Properties predicted by machine learning for materials that may not exist (not simulated directly)

ML-r2SCAN meta-GGA predicts that In4AgEr3 in P-3 has an avg. Im ε_inter for λ from 800 to 2500 nm of 41.3.

ML-r2SCAN meta-GGA predicts that C14 Ir2Mg has an avg. Im ε_inter for λ from 800 to 2500 nm of 42.4.

ML-r2SCAN meta-GGA gives PdSc7 in Fm-3m an avg. Im ε_inter for λ from 800 to 2500 nm of 37.3.

ML-r2SCAN meta-GGA predicts that SrLa2Sc4Mn2Ni27 in Pmmm has an avg. Im ε_inter for λ from 800 to 2500 nm of 45.3.

ML-r2SCAN meta-GGA gives Cu4La2Ca2BaSi2 in P-4m2 an avg. Im ε_inter for λ from 800 to 2500 nm of 28.6.

ML-r2SCAN meta-GGA gives Pd4Ni4ZrSc2 in Immm an avg. Im ε_inter for λ from 800 to 2500 nm of 41.4.

ML-r2SCAN meta-GGA predicts that Ga5In2Ca2Ba2 in R3 has an avg. Im ε_inter for λ from 800 to 2500 nm of 32.1.

ML-r2SCAN meta-GGA gives PoSe3 in P21/m an avg. Im ε_inter for λ from 800 to 2500 nm of 12.7.

ML-r2SCAN meta-GGA predicts that La4Sb3As in P3m1 has an avg. Im ε_inter for λ from 800 to 2500 nm of 11.4.

ML-r2SCAN meta-GGA predicts that Si3Ge4P3Ir4Rh3 in I-4c2 has an avg. Im ε_inter for λ from 800 to 2500 nm of 18.3.

ML-r2SCAN meta-GGA predicts that InAuTiHf in P4mm has an avg. Im ε_inter for λ from 800 to 2500 nm of 33.4.

ML-r2SCAN meta-GGA gives TiScB4 in P6/mmm an avg. Im ε_inter for λ from 800 to 2500 nm of 9.1.

ML-r2SCAN meta-GGA gives Zr3GeSb2Ru3 in Imma an avg. Im ε_inter for λ from 800 to 2500 nm of 24.1.

ML-r2SCAN meta-GGA gives Rh2SrGe2 in Fddd an avg. Im ε_inter for λ from 800 to 2500 nm of 28.1.

ML-r2SCAN meta-GGA predicts that AlGa3Nb2 in R-3m has an avg. Im ε_inter for λ from 800 to 2500 nm of 33.3.

ML-r2SCAN meta-GGA gives Y3Ga4Bi2 in C2/m an avg. Im ε_inter for λ from 800 to 2500 nm of 28.6.